| crystal | symmetry | method | CBM effective mass [mₑ] |
|---|---|---|---|
| K5Na2Ti2AgF18 | Pna21 | ML-r2SCAN | 21.7 |
| SrCa3Ti4O12 | Pm | ML-r2SCAN | 0.92 |
| La3Mn3VAg3O14 | Pnma | ML-r²SCAN+U | 1.29 |
| C15H13ClN2 | P-1 | ML-r²SCAN+rVV10 | 6.2 |
| Ca3Si2Ge3P4O23 | P-1 | ML-r2SCAN | 0.57 |
| Rb2IrLiH4 | Fddd | ML-r2SCAN | 0.69 |
| Cs6Rb2Na4AlGa3P8 | C2221 | ML-r²SCAN+rVV10 | 0.46 |
| SnGe6Si | P1 | ML-r2SCAN | 0.140 |
| Be2Ge3CN4 | P21 | ML-r2SCAN | 0.38 |
| InCrSbF6 | P1 | ML-r²SCAN+U+rVV10 | 1.32 |
| Rb3SbSe4 | R3c | ML-r²SCAN+rVV10 | 0.79 |
| ONaZnF6 | C2/c | ML-r2SCAN | 23.3 |
| Pr(CN2)F | Cmcm | ML-r²SCAN+rVV10 | 0.82 |
| Ca2HfVO6 | I4/mmm | ML-r²SCAN+U | 1.02 |
| BaCu(PO4)Cl | P212121 | ML-r²SCAN+rVV10 | 13.7 |
| Na2BiNpTe4 | P2/m | ML-r²SCAN+rVV10 | 0.28 |